Machine-learning estimates

We ran ML-r²SCAN+rVV10 with HSE06 band edges on Cu(111) on top of CeO₂(110) and found that its electron injection barrier is 0.94 eV.

We ran ML-DFT-r2SCAN on Ti₂BeBa₃O₈ [P3̄m1] and found that its me* is 2.30 m0.

When SrRh₅Si₂ [Pbam] is calculated with ML-DFT-r2SCAN, the enthalpy of formation is -0.70 eV per atom.

We ran ML-DFT-r2SCAN on ZnNbSi [Cmcm] and found that its predicted bandgap energy is 0.00 eV.